Approximate values from a learned model (not calculations):

ML-r2SCAN predicts that In2Au3Si [P-3] has a Debye temperature of 171 K. ML-HSE06 predicts that gadolinium iridium oxide (Gd6IrO12) [R3m] has a refractive index of 2.20. ML-r2SCAN+rVV10 gives lithium copper antimonide (Li2CuSb) [F-43m] (T = 300 K) a lattice thermal conductivity of 3.9 W/(m K). ML-r2SCAN gives intermetallic Ba2Au2Sn3 [Cmcm] an interband ε2 (5 eV) of 5.66. ML-r2SCAN+rVV10 with HSE06 band edges gives a BaWO4(001) (I41/a)/SiO2(10-10) (P3221) heterostructure a conduction offset (film less substrate) of -1.20 eV. ML-r2SCAN+rVV10 predicts that sodium calcium tantalum arsenide (Na5CaTaAs4) [Cc] has a predicted least direct gap with spin-orbit coupling of 1.55 eV. ML-PBEsol gives Ti10Si3C17 [Cmcm] a Young's modulus of 395 GPa. ML-r2SCAN gives niobium protactinium oxide (NbPaO5) [P21/c] a hole mass (along c) of 2.26 m_e. ML-r2SCAN predicts that intermetallic Ca8La9ScAg2 [R3m] has a resistivity times mean free path along worst axis of 57 ×10⁻¹⁶ Ω m². ML-r2SCAN+rVV10 with HSE06 band edges gives an ErNiSb(110) (F-43m)/BaTiO3(010) (Amm2) heterostructure (remark: 4f levels left out) a conduction offset (film less substrate) of 0.26 eV. ML-HSE06 gives Sr3Ca2Te8As6 [Fd-3m] a predicted least direct gap of 0.91 eV. ML-r2SCAN predicts that Sr4Y3MgGa8Pt4 [R3] has a reflectance (450 nm) of 48.6 %. ML-r2SCAN+rVV10 shifted to the HSE06 gap predicts that LiTaOCl4 [C2/m] has a refractive index at 589 nm (along c) of 2.09. ML-r2SCAN predicts that intermetallic Zn4CrGa4Fe [I4/m] has a log moment slope with log volume of 1.38. ML-r2SCAN gives barium rhodium antimonide (BaRh4Sb2) [P42/mnm] an interband ε2 (0.5 eV) of 42.7. ML-r2SCAN predicts that MgV2Cu9 [P3m1] has a density of 7.67 g/cm³. ML-r2SCAN predicts that K2B2Te7 [C2/c] has an isochoric specific heat at 298 K of 0.255 J/(g K). ML-r2SCAN+U predicts that Ni2Si3O8 [C2] has a magnon bandwidth of 4.4 meV. ML-r2SCAN + spin-orbit coupling predicts that Na2ScAcS4 [P2/m] has a r2SCAN gap with the coupling of 2.38 eV. ML-r2SCAN gives the (1 0 1) surface of Rb4GeO4 [P-1] (from the bulk band edges) an electron affinity of -0.25 eV. ML-r2SCAN predicts that intermetallic Ta4Ru2Cr3 [Immm] has a transverse sound speed of 2.81 km/s. ML-r2SCAN gives intermetallic Y2Pd9Sn [P4/mmm] a density of 10.4 g/cm³. ML-r2SCAN shifted to the HSE06 gap predicts that Sr3Al3TaSi2O14 [P321] has a Abbe number of 56.1. ML-r2SCAN gives hafnium indium nitride (Hf2InN) [P63/mmc] a mean phonon frequency of 223 cm-1.